Surrogate-model predictions

When an AuCu3-type TmIn$_{3}$(100)/hexagonal Ru$_{7}$B$_{3}$(10-10) junction is calculated with estimated r2SCAN+rVV10, the work of separation (WoS) is 3.6 J/m².
When Pm-3m MgAu(110) on P41212 Ti5Si4(001) is calculated with estimated r2SCAN+rVV10, the work of separation (WoS) is 2.3 J/m².
We ran estimated r2SCAN+rVV10 on P-3m1 Nd2O2Se(0001) on Pnma Ca2Ge(001) and found that its work of separation (WoS) is 0.9 J/m².
We ran estimated r2SCAN+rVV10 on an orthorhombic Hf$_{3}$AlN(010)/β-Mo$_{2}$N(001) junction and found that its work of separation (WoS) is 3.9 J/m².
When a half-Heusler TaRuSb(110)/orthorhombic GdAlO$_{3}$(001) junction is calculated with estimated r2SCAN+rVV10, the work of separation (WoS) is 1.6 J/m².
When a tetragonal TaAs(001)/cubic V$_{3}$Sn(110) junction is calculated with estimated r2SCAN+rVV10, the work of separation (WoS) is 5.4 J/m².
When a cubic VN(100)/fcc Pt(110) junction is calculated with estimated r2SCAN+rVV10, the work of separation (WoS) is 2.7 J/m².
We ran estimated r2SCAN+rVV10 on a rock-salt ThP(100)/rock-salt LiF(100) junction (remark: this method failed a lab check: work of separation) and found that its work of separation (WoS) is 0.6 J/m².
We ran estimated r2SCAN+rVV10 on C2/m Pt3Si(11-1) on Pm-3m LaCd(110) and found that its work of separation (WoS) is 3.4 J/m².
We ran estimated r2SCAN+rVV10 on a bcc Nb(111)/AlB2-type YbSi$_{2}$(11-20) junction and found that its work of separation (WoS) is 3.5 J/m².
When a β-CdUO$_{4}$(010)/hexagonal CdS(11-20) junction is calculated with estimated r2SCAN+rVV10, the work of separation (WoS) is 0.5 J/m².
We ran estimated r2SCAN+rVV10 on Cmce KO(010) on F-43m BP(110) and found that its work of separation (WoS) is 0.5 J/m².